Surrogate-model predictions

* YNiSb (110) deposited on LuVO4 (100): estimated r2SCAN+rVV10 work of separation 1.48 J/m²
* Ag (100) deposited on PbI2 (0001): estimated r2SCAN+rVV10 (remark: this method failed a lab check: work of separation) work of separation 0.4 J/m²
* WC (10-11) deposited on BaSiN2 (010): estimated r2SCAN+rVV10 (remark: this method failed a lab check: work of separation) work of separation 1.25 J/m²
* PtSi (011) deposited on ScGe (111): estimated r2SCAN+rVV10 work of separation 1.99 J/m²
* AlN (11-20) deposited on CaMoO4 (001): estimated r2SCAN+rVV10 work of separation 2.16 J/m²
* TaB (001) deposited on cubic NbN (100): estimated r2SCAN+rVV10 work of separation 3.78 J/m²
* NbB2 (0001) deposited on TmTl (111): estimated r2SCAN+rVV10 work of separation 3.26 J/m²
* P-6m2 MoC(10-11) on I4mm BaSrTi2O6(100) [perovskite (110)]: estimated r2SCAN+rVV10 (remark: this method failed a lab check: work of separation) work of separation 2.17 J/m²
* LaCuOS (102) deposited on Sr2Nb2O7 (010): estimated r2SCAN+rVV10 work of separation 0.91 J/m²
* LuIr2 (111) deposited on rhombohedral MoS2 (0001): estimated r2SCAN+rVV10 (remark: this method failed a lab check: work of separation) work of separation 1.79 J/m²
* fluorite-type NiSi2 (111)–Ir (001) interface: estimated r2SCAN+rVV10 (remark: this method has passed no lab check, and failed one on pairs that react) work of separation 4.66 J/m²
* CoAsS (010) deposited on Na2O (110): estimated r2SCAN+rVV10 work of separation 0.74 J/m²
* P4/mmm CuAu(110) on Pbam Pb3O4(110): estimated r2SCAN+rVV10 (remark: this method failed a lab check: work of separation) work of separation 0.98 J/m²
* C (110) (diamond type)–Fe (110) interface: estimated r2SCAN+rVV10 (remark: this method failed its lab check) work of separation 5.06 J/m²
* HgIn (10-14) deposited on Pd (100): estimated r2SCAN+rVV10 work of separation 3.13 J/m²
* Fm-3m Au(111) on P21 HfZrO4(001) [ferroelectric hafnia (100)]: estimated r2SCAN+rVV10 (remark: this method failed a lab check: work of separation) work of separation 0.77 J/m²
* tugarinovite-type MoO2 (010)–La (001) interface: estimated r2SCAN+rVV10 (remark: this method has passed no lab check, and failed one on pairs that react) work of separation 2.97 J/m²
* MgAl2O4 (111) deposited on AgScO2 (0001): estimated r2SCAN+rVV10 work of separation 2.99 J/m²
* V3Ge (110) deposited on PdGa (110): estimated r2SCAN+rVV10 work of separation 4.73 J/m²
* Pm-3n Nb3Sn(100) on Pnma CaTiO3(010): estimated r2SCAN+rVV10 (remark: this method failed a lab check: work of separation) work of separation 2.85 J/m²
* Pm-3m BaMoO3(100) on Fd-3m ZnAl2O4(100): estimated r2SCAN+rVV10 (remark: this method failed a lab check: work of separation) work of separation 2.48 J/m²
* Pm-3m TiTc(100) on P-31m PbSb2O6(11-20): estimated r2SCAN+rVV10 (remark: this method failed a lab check: work of separation) work of separation 3.59 J/m²
* FeAl3Si2 (100) deposited on Y2C (0001): estimated r2SCAN+rVV10 work of separation 2.45 J/m²
* CaAg (010) deposited on hexagonal CdS (10-10): estimated r2SCAN+rVV10 (remark: this method failed a lab check: work of separation) work of separation 1.44 J/m²